Surrogate-model predictions for real and hypothetical materials (not calculations).

ML-r2SCAN+rVV10 run on CaGeN2 (100) covered by NbP (101) (remark: this method failed a lab check) finished: work of separation (WoS) = 2.77 J m⁻²
ML-DFT (r2SCAN) run on V12Sn3Ta [Pmmm, No. 47] finished: compression modulus = 147 GPa
ML-r2SCAN+rVV10 run on a-Zn0.52Sn0.33Te0.15O1.48 (remark: a learned potential made the glass) finished: Young's modulus of elasticity = 96 GPa
ML-r2SCAN, quasi-harmonic to first order run on Zr15Cr24In3Rh23 [Amm2] finished: mean linear thermal expansion coefficient at 300 K from r2SCAN = 8.9 ×10⁻⁶ K⁻¹